# Learned estimates of DFT results (not simulated directly)

According to ML-DFT (r2SCAN), BBa2Cu2GaO7 (#1) has a hole effective mass of 4.0 mₑ.
At the ML-DFT (r2SCAN) level, Ba$_{3}$Na$_{8}$Mo$_{2}$IrO$_{13}$ (R3) shows a shear modulus G of 37.5 GPa.